Machine-learning estimates, not calculations

the TiSi2(010) (Cmcm)/tetragonal Co2B(211) interface was studied in ML-predicted r²SCAN+rVV10, where its work of separation per unit area equals 4.27 J/m2.
Within ML-predicted r²SCAN+rVV10, the orthorhombic Pt2Ge3(201)/trigonal Zr5Te6(11-20) interface is found to have a work of separation per unit area of 1.89 J/m2.
Within ML-predicted r²SCAN+rVV10, the orthorhombic Ir3Si4(100)/orthorhombic CaSnO3(010) interface (remark: this method failed a lab check: work of separation) is found to have a work of separation per unit area of 2.85 J/m2.
Within ML-predicted r²SCAN+rVV10, Li(110) in contact with Mo5Si3(101) (W5Si3 type) (remark: this method has passed no lab check, and failed one on pairs that react) is found to have an interface separation energy of 2.23 J/m2.
the rhombohedral As(0001)/hexagonal AlN(0001)A interface was studied in ML-predicted r²SCAN+rVV10 (remark: this method failed a lab check: work of separation), where its work of separation per unit area equals 1.73 J/m2.
Within ML-predicted r²SCAN+rVV10, the hexagonal Hf5Si3(10-10)/cubic GaAs(110) interface (remark: this method failed a lab check: work of separation) is found to have a work of separation per unit area of 2.48 J/m2.
the cubic ZrMo2(100)/hexagonal Ru(10-10) interface was studied in ML-predicted r²SCAN+rVV10, where its work of separation per unit area equals 5.39 J/m2.
Within ML-predicted r²SCAN+rVV10, the CdI2-type PdTe2(0001)/hexagonal Mg(10-11) interface is found to have a work of separation per unit area of 1.4 J/m2.
Within ML-predicted r²SCAN+rVV10, the tetragonal ZnSnP2(100)/cubic BaSnO3(100) interface is found to have a work of separation per unit area of 0.88 J/m2.
R-3m MgCN2(01-12) on Fm-3m ScN(100) was studied in ML-predicted r²SCAN+rVV10, where its work of separation per unit area equals 0.98 J/m2.
the orthorhombic CoGe2(201)/rhombohedral Bi2Te3(0001) interface was studied in ML-predicted r²SCAN+rVV10 (remark: this method failed a lab check: work of separation), where its work of separation per unit area equals 0.65 J/m2.
Within ML-predicted r²SCAN+rVV10, the face-centered cubic Al(110)/cubic MgSe(100) interface (remark: this method failed a lab check: work of separation) is found to have a work of separation per unit area of 0.51 J/m2.
Fd-3m TiW(111) [bcc (111)] on Fm-3m CaF2(110) was studied in ML-predicted r²SCAN+rVV10 (remark: this method failed a lab check: work of separation), where its work of separation per unit area equals 1.33 J/m2.
Within ML-predicted r²SCAN+rVV10, Ce(111) in contact with TiC(110) (rock salt type) (remark: this method has passed no lab check, and failed one on pairs that react) is found to have an interface separation energy of 4.06 J/m2.
Within ML-predicted r²SCAN+rVV10, P63/mmc PtSn(10-11) on P4/mmm NbRu(111) is found to have a work of separation per unit area of 3.76 J/m2.
the tetragonal Pt2Si(101)/hexagonal Hf5Ge3(0001) interface was studied in ML-predicted r²SCAN+rVV10, where its work of separation per unit area equals 3.7 J/m2.